Estimated by a model fitted to DFT

ML-estimated r2SCAN+rVV10 run on Pm-3m TiTc(111) on Pm-3m ZrRh3(110) finished: work of separation W_sep = 5.25 J/m2
ML-estimated r2SCAN+rVV10 run on hexagonal MoS2 (0001) on Rb2Se (111) finished: work of separation W_sep = 0.26 J/m2